Neural-network predictions for materials that may not exist (not calculations).

With ML-r²SCAN+U, we obtain for InNb3Lu2SeO11 (space group C2/c, #15) a ΔHf of -2.99 eV/atom.